Surrogate-model predictions

ML-r²SCAN+rVV10 run on inverse perovskite Ti3InN(110) with an orthorhombic LaRh(111) overlayer finished: work of separation = 3.1 J/m²
ML-r²SCAN+rVV10 run on R-3m KYS2(10-14) on I4/mmm Cs2HgO2(110) finished: work of separation = 0.65 J/m²
ML-r²SCAN+rVV10 run on cubic CaF2(111) with a monoclinic Gd3BiO3(20-1) overlayer finished: work of separation = 0.96 J/m²
ML-r²SCAN+rVV10 run on cubic RuAl(100) with a cubic Ca(100) overlayer finished: work of separation = 2.88 J/m²
ML-r²SCAN+rVV10 run on matlockite-type PbBrF(001) with a tetragonal TaAs(001) overlayer (remark: this method failed a lab check: work of separation) finished: work of separation = 1.56 J/m²
ML-r²SCAN+rVV10 run on rhombohedral BaSnF6(11-20) with a tetragonal NbAs(101) overlayer (remark: this method failed a lab check: work of separation) finished: work of separation = 0.51 J/m²
ML-r²SCAN+rVV10 run on Pnma SrCO3(001) on P21/c SrBiO3(011) finished: work of separation = 1.13 J/m²
ML-r²SCAN+rVV10 run on Pnma SrHfO3(010) on Ibam SiSe2(110) finished: work of separation = 0.35 J/m²
ML-r²SCAN+rVV10 run on tetragonal Ta2Ni(110) with a CrB-type TaB(001) overlayer finished: work of separation = 5.85 J/m²
ML-r²SCAN+rVV10 run on α-Al(100) with a hexagonal Zr5Al3C(10-10) overlayer finished: work of separation = 3.2 J/m²
ML-r²SCAN+rVV10 run on zircon TbVO4(100) with a β-MoTe2(001) overlayer (remark: this method failed a lab check: work of separation) finished: work of separation = 0.35 J/m²
ML-r²SCAN+rVV10 run on cubic PtAl(110) with a rhombohedral NiS(02-21) overlayer finished: work of separation = 1.94 J/m²